Learned estimates of DFT results for materials that may not exist

crystal, functional, remark, result
Sr0.5Pb0.5TiO3/Sr0.5Pb0.5HfO3 on BiAl0.25Sc0.75O3(001), an ML model of a dielectric-dependent hybrid + spin-orbit coupling, this method failed a lab check, band offset CBM(Sr0.5Pb0.5HfO3) − CBM(Sr0.5Pb0.5TiO3) 1.26 eV
"β-Al0.5In0.5GaO3–β-AlGaO3 heterointerface, strained to β-Ga2Se3 (010)", an ML model of a dielectric-dependent hybrid + spin-orbit coupling, this method failed a lab check, band offset CBM(β-AlGaO3) − CBM(β-Al0.5In0.5GaO3) 1.01 eV
"PbSnO3–BiLuO3 heterointerface, strained to BiAl0.25Sc0.75O3 (001)", an ML model of a dielectric-dependent hybrid + spin-orbit coupling, this method failed a lab check, band offset CBM(BiLuO3) − CBM(PbSnO3) 1.05 eV
SrSn0.5Ti0.5O3/KSbO3 on K0.5Na0.5TaO3(001), an ML model of a dielectric-dependent hybrid + spin-orbit coupling, this method failed a lab check, band offset CBM(KSbO3) − CBM(SrSn0.5Ti0.5O3) -3.88 eV
"Ba0.5Pb0.5SnO3–SrZr0.5Ti0.5O3 heterointerface, strained to PrScO3 (001)", an ML model of a dielectric-dependent hybrid + spin-orbit coupling, this method failed a lab check, band offset CBM(SrZr0.5Ti0.5O3) − CBM(Ba0.5Pb0.5SnO3) 1.16 eV
"BaGeO3–Sr0.5Pb0.5TiO3 heterointerface, strained to GdScO3 (001)", an ML model of a dielectric-dependent hybrid + spin-orbit coupling, this method failed a lab check, band offset CBM(Sr0.5Pb0.5TiO3) − CBM(BaGeO3) 1.66 eV
"LaAl0.25Sc0.75O3–SrSnO3 heterointerface, strained to PbHfO3 (001)", an ML model of a dielectric-dependent hybrid + spin-orbit coupling, this method failed a lab check, band offset CBM(SrSnO3) − CBM(LaAl0.25Sc0.75O3) -2.73 eV
"SrZrO3–SrSnO3 heterointerface, strained to KNbO3 (001)", an ML model of a dielectric-dependent hybrid + spin-orbit coupling, this method failed a lab check, band offset CBM(SrSnO3) − CBM(SrZrO3) -1.64 eV
LaScO3/BaZr0.5Sn0.5O3 on Ba0.5Pb0.5Hf0.75Ge0.25O3(001), an ML model of a dielectric-dependent hybrid + spin-orbit coupling, this method failed a lab check, band offset CBM(BaZr0.5Sn0.5O3) − CBM(LaScO3) 0.08 eV
"La0.5Bi0.5ScO3–NaSbO3 heterointerface, strained to Sr0.5Ca0.5HfO3 (001)", an ML model of a dielectric-dependent hybrid + spin-orbit coupling, this method failed a lab check, band offset CBM(NaSbO3) − CBM(La0.5Bi0.5ScO3) -2.34 eV
"β-Al1.5Ga0.5O3–β-Al1.5In0.5O3 heterointerface, strained to β-Al0.75In0.5Ga0.75O3 (010)", an ML model of a dielectric-dependent hybrid + spin-orbit coupling, this method failed a lab check, band offset CBM(β-Al1.5In0.5O3) − CBM(β-Al1.5Ga0.5O3) -0.55 eV
"β-Al0.5In0.25Ga1.25O3–β-Al1.25Ga0.75O3 heterointerface, strained to β-Al0.5In0.5GaO3 (010)", an ML model of a dielectric-dependent hybrid + spin-orbit coupling, this method failed a lab check, band offset CBM(β-Al1.25Ga0.75O3) − CBM(β-Al0.5In0.25Ga1.25O3) 0.94 eV
K0.5Na0.5NbO3/CaTiO3 on LSAT(001), an ML model of a dielectric-dependent hybrid + spin-orbit coupling, this method failed a lab check, band offset CBM(CaTiO3) − CBM(K0.5Na0.5NbO3) 0.79 eV
PbSnO3/PbTiO3 on K0.5Ag0.5Ta0.75Sb0.25O3(001), an ML model of a dielectric-dependent hybrid + spin-orbit coupling, this method failed a lab check, band offset CBM(PbTiO3) − CBM(PbSnO3) -0.16 eV
"PbTi0.25Ge0.75O3–CaZrO3 heterointerface, strained to La0.5Bi0.5AlO3 (001)", an ML model of a dielectric-dependent hybrid + spin-orbit coupling, this method failed a lab check, band offset CBM(CaZrO3) − CBM(PbTi0.25Ge0.75O3) 2.20 eV
"KTaO3–CaZrO3 heterointerface, strained to Ba0.5Pb0.5Sn0.5Ti0.5O3 (001)", an ML model of a dielectric-dependent hybrid + spin-orbit coupling, this method failed a lab check, band offset CBM(CaZrO3) − CBM(KTaO3) 2.06 eV